A fitted model's guesses for known or invented materials (not calculations)

We ran an ML model of a learned potential on amorphous Al51Si49 oxynitride with 7% N and found that its mass density ρ_m is 2.58 g/cm³.
We ran an ML model of a learned potential on a-As₀.₂₂Sb₀.₀₄Se₀.₇₄ and found that its mass density ρ_m is 4.32 g/cm³.
We ran an ML model of a learned potential on amorphous As33Sb31Ge8Se20Te8 and found that its mass density ρ_m is 5.29 g/cm³.
When amorphous Si66Al30Y4 oxide is calculated with an ML model of a learned potential, the mass density ρ_m is 2.43 g/cm³.
We ran an ML model of a learned potential on a-Ge₀.₄₉Te₀.₄S₀.₁₁ and found that its mass density ρ_m is 5.07 g/cm³.
We ran an ML model of a learned potential on amorphous Ge41Si16As7Te36 and found that its mass density ρ_m is 4.83 g/cm³.
When a-SiTaOxNy (Si:Ta = 59:41, O:N = 64:36) is calculated with an ML model of a learned potential, the mass density ρ_m is 4.86 g/cm³.
When a-Ir₀.₂₃Si₀.₁₅Se₀.₆₂ is calculated with an ML model of a learned potential, the mass density ρ_m is 4.35 g/cm³.
We ran an ML model of a learned potential on a-SiMgScOxNy (Si:Mg:Sc = 66:18:16, O:N = 79:21) and found that its mass density ρ_m is 2.76 g/cm³.
We ran an ML model of a learned potential on a-Si₀.₀₆Se₀.₈₇S₀.₀₇ and found that its mass density ρ_m is 3.75 g/cm³.
When a-Al₀.₁₂Ge₀.₃₂As₀.₃₃Sb₀.₁₁Se₀.₁₂ is calculated with an ML model of a learned potential, the mass density ρ_m is 4.79 g/cm³.
When amorphous Si43Mg31Y20La6 oxynitride with 31% N is calculated with an ML model of a learned potential, the mass density ρ_m is 3.70 g/cm³.
We ran an ML model of a learned potential on a-Si₀.₅₆Sr₀.₄₄O₁.₅₆ and found that its mass density ρ_m is 3.39 g/cm³.
We ran an ML model of a learned potential on a-SiYOxNy (Si:Y = 56:44, O:N = 71:29) and found that its mass density ρ_m is 3.92 g/cm³.
When amorphous As23Sb15Ge5Se57 is calculated with an ML model of a learned potential, the mass density ρ_m is 4.55 g/cm³.
We ran an ML model of a learned potential on amorphous Si83Yb10La7 oxynitride with 28% N and found that its mass density ρ_m is 3.13 g/cm³.
When amorphous Ge93Ti7 oxide is calculated with an ML model of a learned potential, the mass density ρ_m is 3.15 g/cm³.
We ran an ML model of a learned potential on a-MgSiTiOxNy (Mg:Si:Ti = 50:43:7, O:N = 90:10) and found that its mass density ρ_m is 2.78 g/cm³.
We ran an ML model of a learned potential on amorphous Sc63Si26Ta11 oxide and found that its mass density ρ_m is 4.01 g/cm³.
We ran an ML model of a learned potential on a-Si₀.₈₃Y₀.₁₇O₁.₉₁₅ and found that its mass density ρ_m is 2.64 g/cm³.
We ran an ML model of a learned potential on a-GeLaOxNy (Ge:La = 70:30, O:N = 65:35) and found that its mass density ρ_m is 4.90 g/cm³.
We ran an ML model of a learned potential on amorphous Ge32Al29Te39 and found that its mass density ρ_m is 4.72 g/cm³.
We ran an ML model of a learned potential on a-As₀.₁₆Te₀.₃₂Se₀.₅₂ and found that its mass density ρ_m is 4.81 g/cm³.
We ran an ML model of a learned potential on a-SiAlOxNy (Si:Al = 63:37, O:N = 65:35) and found that its mass density ρ_m is 2.73 g/cm³.